| Compound | Space group | Functional | Hole Frohlich coupling |
|---|---|---|---|
| Ge4MoS3O4 | P-6m2 | ML-r2SCAN+rVV10 and r2SCAN | 0.92 |
| trigonal NiAuBrO₆ | P312 | ML-r2SCAN meta-GGA | 1.05 |
| orthorhombic VMgNaO₄ | Pnma | ML-r2SCAN meta-GGA | 5.6 |
| triclinic Cd₆Cs₆Te₁₁ | P1 | ML-r2SCAN+rVV10 and r2SCAN | 3.5 |
| YI3 | R-3 | ML-r2SCAN+rVV10 and r2SCAN | 2.72 |
| tetragonal MoBeCs₂O₄ | I4̄ | ML-r2SCAN meta-GGA | 6.4 |
| monoclinic Mn₂AgBr₅ | C2/c | ML-r2SCAN+rVV10 and r2SCAN | 4.0 |
| monoclinic GaAlAg₂Te₂Se₂ | C2 | ML-r2SCAN+rVV10 and r2SCAN | 0.52 |
| tetragonal MgEuCs₄As₄P₄O₂₄ | I4̄ | ML-r2SCAN meta-GGA | 20.9 |
| tetragonal SiS | I4̄2m | ML-r2SCAN+rVV10 and r2SCAN | 0.47 |
| tetragonal Ba₄GeS₅ | I4 | ML-r2SCAN+rVV10 and r2SCAN | 5.1 |
| orthorhombic Ga₂MgGeN₄ | Cmc2₁ | ML-r2SCAN meta-GGA | 1.29 |